# Values estimated by a neural network for real and hypothetical materials (not calculations)

| compound | space group | system | functional | remark | result |
|---|---|---|---|---|---|
| Ir (111)/single-layer HfSe2 junction | - | - | ML-r²SCAN+rVV10 | - | unrelaxed work of separation W_sep 1.15 J/m^2 |
| CuAl2 on GaN(000-1) | - | - | ML-DFT (r2SCAN) | - | interface energy -0.55 J/m^2 |
| La3SbSe3 | R3c, rhombohedral | Se–Sb exchange defect, charge: 0 | ML-r²SCAN+rVV10 | - | E_f (close antisite pair) 0.50 eV |
| Zr2NbW3 | R-3m, rhombohedral | (10-14) surface plane | ML-DFT (r2SCAN) | - | work function φ 3.74 eV |
| In (101) bonded to MgCO3 (10−14) | - | - | ML-r²SCAN+rVV10 with HSE06 band edges | - | Schottky barrier height for electrons 2.35 eV |
| Ru (0001) bonded to MgO (110) | - | - | ML-r²SCAN+rVV10 with HSE06 band edges | - | Schottky barrier height for electrons 3.14 eV |
| AgSi3BO8 | P21 | - | ML-r²SCAN+rVV10 | - | K0 71 GPa |
| cubic CaF2 (111)/SiC (111)A (F-43m), coincidence cell 2 | - | - | ML-r²SCAN+rVV10 with HSE06 band edges | - | valence band offset Ev(CaF2) − Ev(SiC) -5.69 eV |
| Au (111) bonded to BaO-terminated BaTiO3 (001) | - | - | ML-r²SCAN+rVV10 with HSE06 band edges | - | Schottky barrier height for electrons 2.56 eV |
| Tl2Sr2PdCl8 | P-1, triclinic | - | ML-r²SCAN and r²SCAN+rVV10 | - | electronic contribution to the dielectric constant 3.43 |
| LiIn2PSe2 | I-4m2, tetragonal | - | ML-hybrid DFT (HSE06) | - | estimated electronic band gap 1.86 eV |
| Ge/SiGe (Ge content 50%), (001) orientation, at the in-plane lattice constant of InAs | - | - | ML-HSE06+SOC | this method failed a lab check | valence band offset Ev(Ge) − Ev(Si0.5Ge0.5) 0.24 eV |
| K4Fe7B6 | Im-3m, cubic | - | ML-DFT (r2SCAN) | - | estimated electronic band gap 0.00 eV |
| NbAl3Pt12 | P4/mmm, tetragonal | (001) surface plane | ML-DFT (r2SCAN) | - | surface formation energy 2.07 J/m^2 |
| Fe6NiIr | Cmmm | - | ML-DFT (PBEsol) | - | resistivity ρ at 300 K 11.4 μΩ cm |
| amorphous 72SiO2–28ZrO2 (mol%) | - | - | ML-r²SCAN+rVV10 | a learned potential made the glass | formation energy E_f -3.13 eV/atom |